This document contains no calculations or measurements, only machine-learned estimates of what each named method would give. Some random noise has been added.

Our surrogate r²SCAN estimate of the segregation energy for Bi on the Si sublattice at the junction of Ru and Si(111) (remark: an idealized interface) is -0.7 eV.
The surrogate HSE06 prediction for the binding energy (positive if they attract) (between neutral defects) of an Au–Pd defect pair (Au_i–Pd_i) in ZnSe is 2.0 eV.
For a defect pair of tellurium-site bismuth and tellurium-site silicon in CdTe, surrogate HSE06 gives the binding energy (positive if they attract) (between neutral defects) as 0.1 eV.
Within the surrogate r²SCAN+rVV10 approximation, the film-substrate work of separation (including relaxation, with the impurity remaining on the surface where it is more stable) for In(101) bonded to rock salt-structured TaN(110) with an amount of B equivalent to 1.09 ML in between (remark: this method has passed no lab check, and failed one on pairs that react) takes the value 1.6 J/m2.
For the binding energy (positive if they attract) (between neutral defects) of the (As(C)–S(C)) defect complex in cubic C (Fd-3m, cubic), surrogate HSE06 yields 0.3 eV.
Surrogate HSE06 puts the binding energy of the complex (positive means attraction) for neutral pair from neutral constituents for substitutional Hf next to substitutional Y in α-Ge at 2.3 eV.
Our surrogate HSE06 estimate of the binding energy (positive if they attract) (between neutral defects) for an iron interstitial defect paired with substitutional phosphorus in elemental silicon-I is 0.7 eV.
Surrogate r²SCAN puts the interfacial segregation energy for Zr$_{6}$FeAl$_{2}$ (relaxed from COD 8104156) on Si(001) with a substitutional Sn atom at the interface (remark: an idealized interface) at -0.29 eV.
If surrogate HSE06 is used for the dopant-decorated vacancy Be2Bi2V in Si-I (remark: all defects neutral), the resulting total vacancy-dopant binding energy is 7.4 eV.
Using surrogate r²SCAN, we find that the interface segregation energy (referenced to the dopant inside the semiconductor, negative if the best interface site attracts it) for amorphous La$_{0.6}$Sc$_{0.4}$O$_{1.5}$ on SiGe(001) with a substitutional Mg atom at the interface (remark: an idealized interface; a learned potential made the glass) is about -1.04 eV.
Turning to an extra C atom between lattice sites sitting between the RuO$_{2}$ film and the Si(001) surface (remark: an idealized interface), the surrogate r²SCAN segregation energy (final minus initial energy as the dopant leaves the semiconductor interior for the best interface site) amounts to -4.42 eV.
